Estimates for ideal, clean interfaces

{"formula": "La(001)/aluminium diboride-structured YB₂(101̄1)", "xc": "ML-predicted r2SCAN+rVV10", "remark": "this method has passed no lab check, and failed one on pairs that react", "ideal work of separation [J m-2]": 2.1}
{"formula": "AgMg(110)/TiO₂(110) (rutile type)", "xc": "ML-predicted r2SCAN+rVV10", "remark": "this method failed a lab check: a work of adhesion's change between two substrates", "ideal work of separation [J m-2]": 1.6}
{"formula": "Im-3m V(100) on Pm-3m TbZn(100)", "xc": "ML-predicted r2SCAN+rVV10", "ideal work of separation [J m-2]": 3.3}
{"formula": "Pm-3m TiTc(111) on Im-3m Cs(111)", "xc": "ML-predicted r2SCAN+rVV10", "ideal work of separation [J m-2]": 0.9}
{"formula": "I4/mmm TiGa3(101) on P63mc AlN(11-20)", "xc": "ML-predicted r2SCAN+rVV10", "remark": "this method failed a lab check: work of separation", "ideal work of separation [J m-2]": 1.8}
{"formula": "P63/mmc La(0001) on P-3m1 CaI2(0001)", "xc": "ML-predicted r2SCAN+rVV10", "remark": "this method failed a lab check: work of separation", "ideal work of separation [J m-2]": 0.3}
{"formula": "film of I4/mcm W₂B(101) on R3̄m Sb(011̄5)", "xc": "ML-predicted r2SCAN+rVV10", "ideal work of separation [J m-2]": 2.6}
{"formula": "film of P6₃/mmc Ti₂GaN(0001) on Fm3̄m Rh₂P(111)", "xc": "ML-predicted r2SCAN+rVV10", "ideal work of separation [J m-2]": 4.5}
{"formula": "Pm-3m VIr3(111) on Pm-3m ScRh3(100)", "xc": "ML-predicted r2SCAN+rVV10", "ideal work of separation [J m-2]": 4.9}
{"formula": "Nb(110) on Si-ended CoSi(111) (FeSi structure)", "xc": "ML-predicted r2SCAN+rVV10", "remark": "this method has passed no lab check, and failed one on pairs that react", "ideal work of separation [J m-2]": 4.5}
{"formula": "film of P2₁2₁2 Pd₇Se₄(010) on I4₁md TaAs(001)", "xc": "ML-predicted r2SCAN+rVV10", "ideal work of separation [J m-2]": 3.5}
{"formula": "film of Fm3̄m MnS(100) on P2₁/c LaTaO₄(001)", "xc": "ML-predicted r2SCAN+rVV10", "ideal work of separation [J m-2]": 1}